# Output of a DFT surrogate (not simulated directly)

Rh(100) [Fm-3m] on top of BaTa₇O₉(001) [P4/mmm]; ML-r2SCAN+rVV10 (remark: this method failed a lab check); work of separation 2.4 J m⁻²
ZrO₂(101) [P4₂/nmc] on top of CaIn₂P₂(0001) [P6₃/mmc]; ML-r2SCAN+rVV10 (remark: this method failed a lab check); work of separation 0.9 J m⁻²
Au(110) [Fm-3m] on top of GeSb₂Te₄(0001) [R-3m]; ML-r2SCAN+rVV10 (remark: this method failed a lab check); work of separation 1.0 J m⁻²
SiSe₂(110) [Ibam] on top of BaSnO₃(100) [Pm-3m]; ML-r2SCAN+rVV10 (remark: this method failed a lab check); work of separation 0.3 J m⁻²